| Formula | Theory | Remark | Effective work function [eV] |
|---|---|---|---|
| largely disordered PtY on amorphous SiO2 | ML-r²SCAN | a learned potential made the glass; this method failed a lab check | 3.20 |
| LuMo on top of a-ZrO$_{2}$, interfacial oxygen 7 nm⁻² | ML-r²SCAN | a learned potential made the glass; this method failed a lab check | 3.51 |